| Formula | Method | GB segregation free energy [eV] |
|---|---|---|
| O in Au at 600 K | ML-r2SCAN | -0.37 |
| nitrogen in aluminum at 550 K | ML-r2SCAN | -0.36 |
| bismuth in silver at 550 K | ML-r2SCAN | -0.33 |
| cadmium in molybdenum at 750 K | ML-r2SCAN | -0.98 |
| zinc in gold at 750 K | ML-r2SCAN | -0.19 |
| sulfur in aluminum at 700 K | ML-r2SCAN | -1.04 |
| scandium in copper at 650 K | ML-r2SCAN | -0.81 |
| H in Ir at 500 K | ML-r2SCAN | -0.59 |